These calculated values have been blurred a little, so none is exact

Crystal, System, Functional, Remark, "+2/+1 level, VBM-referenced [eV]"
monoclinic HfO2, Al_Hf-Si_Hf complex, approximate HSE06, the host may rearrange around Al_Hf–Si_Hf(+1); the host may rearrange around Al_Hf–Si_Hf(+2), 0.19